ML-r2SCAN with HSE06's shift gives amorphous Sb21Si17Se54Te8 (remark: a learned potential made the glass; this method failed a lab check) an estimated Tauc gap of 1.61 eV.
ML-r²SCAN predicts that a (0 1 0)-oriented surface of Zr5NbC3 (C2/m) has a work function of 3.20 eV.
ML-r²SCAN predicts that SrSi(AlO3)2 (R-3) (for T = 300 K) has an isotopically pure lattice thermal conductivity of 11.5 W/(m K).
ML-HSE06 gives Li2BaCoV2O8 (P-3) an electronic permittivity of 3.67.
ML-r²SCAN gives a (1 0 0)-oriented surface of CuBiGeSe4 (I-4) an ionization potential of 5.46 eV.
an ML model of a dielectric-dependent hybrid with spin–orbit coupling predicts that the junction between SrSnO3 and BiScO3 (substrate: LaInO3(001)) (remark: this method failed a lab check) has a hole barrier from the first layer into the second of -1.22 eV.
ML-r²SCAN predicts that Rb3IO5 (Cmcm) has a static dielectric constant of 7.8.
ML-r²SCAN predicts that Ni2Be3Ge (P-3m1) has a bulk modulus of 167 GPa.
ML-r²SCAN predicts that the TiN/AlSb(110) metal-semiconductor junction has an interface energy of 1.64 J/m².
ML-HSE06 predicts that Ba3SrSn2 (Ibam) has an estimated band gap of 0.24 eV.
ML-HSE06 predicts that K3LiF4 (Pm-3m) has an estimated band gap of 8.45 eV.
ML-r2SCAN+rVV10 predicts that amorphous Zr43S31Ga26 oxynitride with 21% N (remark: a learned potential made the glass) has a formation energy of -2.40 eV/atom.